Read every value below as a machine-learned estimate of what the stated method would give, not as a calculation or measurement. Some random noise has been added.

The work of separation after relaxation for a film of TiN(001) on ZnTiO3(10-14) (ilmenite structure) with F at a coverage of 0.21 ML at the interface (remark: this method failed a lab check: a work of adhesion's change between two substrates), according to estimated r²SCAN+rVV10, is 1.12 J m⁻².
The entry for the Nb(110)/Ti-terminated Ti2AlN(0001) (211 MAX structure) interface with 2.6 F atoms per square nanometre (remark: not checked against measurements) records the estimated DFT-r2SCAN work of separation after relaxation as 3.4 J m⁻².
As for Cr(110) deposited over an amount of Zr equivalent to 0.46 ML on Ta-terminated TaN(0001) (tungsten carbide structure) (remark: not checked against measurements), the relaxed separation energy per unit area with estimated DFT-r2SCAN comes out at 3.5 J m⁻².
With exchange and correlation described by estimated r²SCAN+rVV10, the work of separation after relaxation for Nb(110) in contact with LaScO3(010) (orthorhombic perovskite structure) across an interface containing a sheet density of 6.1e14 H atoms per cm² (remark: this method failed a lab check: a work of adhesion's change between two substrates) is about 1.9 J m⁻².
What does estimated DFT-r2SCAN give for the work of adhesion (energy per area to part the interface into relaxed surfaces, leaving the impurity where the energy is lower) of Mg(0001) on LiF(110) (rock salt structure) with Si at 2/3 monolayer coverage where the two meet (remark: not checked against measurements)? 0.8 J m⁻².
For the film-substrate work of separation (including relaxation, with the impurity remaining on the surface where it is more stable) for SnO2(101) (rutile structure) coated with Sn(100), with F at a dose of 4.6e14 cm^-2 at the boundary (remark: this method failed a lab check: a work of adhesion's change between two substrates), the estimated r²SCAN+rVV10 value is 1.77 J m⁻².
Estimated r²SCAN+rVV10 | the La(111)/HfC(001) (rock salt structure) interface with S at an areal density of 11.7 nm^-2 (remark: this method has passed no lab check, and failed one on pairs that react) | relaxed work of separation (cost per unit area of detaching the film, with the impurity on the more favourable face) | about 0.5 J m⁻²
The estimated DFT-r2SCAN number for the film-substrate work of separation (including relaxation, with the impurity remaining on the surface where it is more stable) of Bi(0001) on Ti2N(101) (anti-rutile structure) with F at a dose of 6.2e14 cm^-2 between them (remark: not checked against measurements) is 0.2 J m⁻².
Density functional theory with estimated r²SCAN+rVV10 puts the work of separation (relaxed, with the impurity staying on whichever surface gives the lower energy) for a film of Al(111) on MgB-terminated MgB2(10-14) (aluminium diboride structure) with 6.8e14 atoms/cm² of N at the interface (remark: this method has passed no lab check, and failed one on pairs that react) at 2.44 J m⁻².
